1. orthorhombic intermetallic Sr8PtAg2Co (space group Pmm2): ML-DFT-r2SCAN worst-axis ρ_0λ 67 ×10⁻¹⁶ Ω m²
2. monoclinic hafnium zirconium tin carbide (Hf2Zr4Sn3C3) (space group C2/c): ML-DFT-r2SCAN worst-axis ρ_0λ 27.6 ×10⁻¹⁶ Ω m²
3. tetragonal intermetallic MnCu4Ga5 (space group P4/mmm): ML-DFT-r2SCAN worst-axis ρ_0λ 19.6 ×10⁻¹⁶ Ω m²
4. monoclinic lanthanum bismuth silicide (La3Bi2Si2) (space group C2/m): ML-DFT-r2SCAN worst-axis ρ_0λ 56 ×10⁻¹⁶ Ω m²
5. tetragonal strontium iridium palladium silicide (SrIrPdSi2) (space group I-4m2): ML-DFT-r2SCAN worst-axis ρ_0λ 15.5 ×10⁻¹⁶ Ω m²
6. tetragonal intermetallic LaZr2Pd2 (space group I4/mmm): ML-DFT-r2SCAN worst-axis ρ_0λ 16.7 ×10⁻¹⁶ Ω m²
7. orthorhombic intermetallic Zr6Au5In (space group Cmmm): ML-DFT-r2SCAN worst-axis ρ_0λ 16.0 ×10⁻¹⁶ Ω m²
8. monoclinic intermetallic Sc2In3Ni10 (space group C2/m): ML-DFT-r2SCAN worst-axis ρ_0λ 21.3 ×10⁻¹⁶ Ω m²
9. monoclinic calcium lanthanum hafnium antimonide (CaLa2HfSb4) (space group P2/m): ML-r2SCAN+rVV10 worst-axis ρ_0λ 93 ×10⁻¹⁶ Ω m²
10. hexagonal intermetallic ZrZnAg (space group P63/mmc): ML-DFT-r2SCAN worst-axis ρ_0λ 23.8 ×10⁻¹⁶ Ω m²
11. hexagonal ordered Hf0.5Zr0.5Pd2In (space group P-6m2): ML-DFT-r2SCAN worst-axis ρ_0λ 18.3 ×10⁻¹⁶ Ω m²
12. monoclinic intermetallic Y3Ni7Ga4 (space group C2/m): ML-DFT-r2SCAN worst-axis ρ_0λ 27.7 ×10⁻¹⁶ Ω m²
13. Sr2Ni4Sn3Ge (space group P-4m2): ML-DFT-r2SCAN worst-axis ρ_0λ 31.4 ×10⁻¹⁶ Ω m²
14. orthorhombic intermetallic MgCoRuGa (space group Pmmm): ML-DFT-r2SCAN worst-axis ρ_0λ 22.7 ×10⁻¹⁶ Ω m²
15. tetragonal intermetallic CaLaNi10 (space group P4/nmm): ML-DFT-r2SCAN worst-axis ρ_0λ 16.5 ×10⁻¹⁶ Ω m²
16. orthorhombic barium strontium gallium silicide (BaSrGaSi) (space group Amm2): ML-DFT-r2SCAN worst-axis ρ_0λ 186 ×10⁻¹⁶ Ω m²